# Values estimated by a neural network for known or invented materials (not simulated directly)

When the (110) surface of OsNbO4 in C2/m is calculated with ML-r²SCAN, the r2SCAN E$_{ad}$(OOH) is 3.00 eV.